ML estimates for known or invented materials.

| crystal | symmetry | system | method | remark | result |
|---|---|---|---|---|---|
| a-In0.06Sb0.3Te0.44S0.2 | - | - | ML-r2SCAN+rVV10 | a learned potential made the glass | volumetric mass density 5.40 g/cm³ |
| a-W0.63Si0.24Hf0.13O2.63 | - | - | ML-r2SCAN+rVV10 | a learned potential made the glass | Young's modulus 43.1 GPa |
| a-Si0.52Al0.32Y0.16O1.76 | - | - | an ML model of a learned potential | - | volumetric mass density 2.87 g/cm³ |
| Sr3As6O6N8 | P-3 | Sr vacancy diffusion, ion charge: 2, path: the easiest | ML-HSE06 on a learned potential's paths | - | E_m 1.88 eV |
| amorphous SiO2/HfO2 with an oxide layer of 75% W and 25% Dy | - | - | ML-r2SCAN | a learned potential made the glass; this method failed a lab check; the HfO2 is largely crystalline | ΔV_th -0.201 V |
| Sn4N | P-3m1 | - | ML-r2SCAN | - | estimated VBM–CBM gap 0.00 eV |
| Pt (platinum) | - | Zn in dilute solid solution | ML-r2SCAN | - | enthalpy of solution from the pure element -1.56 eV |
| La2ScMg6 | P6/mmm | - | ML-r2SCAN | - | resistivity ρ at 300 K 53 uOhm cm |
| Au (gold) | - | P in dilute solid solution | ML-r2SCAN | - | enthalpy of solution from the pure element 1.44 eV |
| iridium containing dissolved manganese at 550 kelvin | - | - | ML-r2SCAN | - | Gibbs free energy of grain boundary segregation -0.16 eV |
| HfTlSn | R-3m | - | ML-r2SCAN | - | estimated VBM–CBM gap 0.00 eV |
| AlxGa1−xSb (x = 0.3125)–AlAs1−xSbx (x = 0.8125) heterointerface on a (110) GaSb substrate | - | - | ML-HSE06 + SOC | this method failed a lab check | band offset CBM(second layer) − CBM(first layer) 0.14 eV |
| SrBe4NiO6 | R3m | temperature: 300 | ML-r2SCAN | - | directionally averaged lattice thermal conductivity κ_l at room temperature for a monoisotopic composition (Peierls–Boltzmann equation, r2SCAN) 15.5 W/mK |
| Sr8BiRh7F40 | P-1 | (010) surface | ML-r2SCAN | - | E_vac − E_VBM 5.62 eV |
| BPO4 | I-4 | interstitial Cu, in the growth that favours it most | ML-r2SCAN with HSE06 band edges | further charges may be stable | formation energy with the Fermi level at midgap 3.12 eV |
| Ni2TaSi | P2_1 | - | ML-r2SCAN | - | bulk modulus B_0 233 GPa |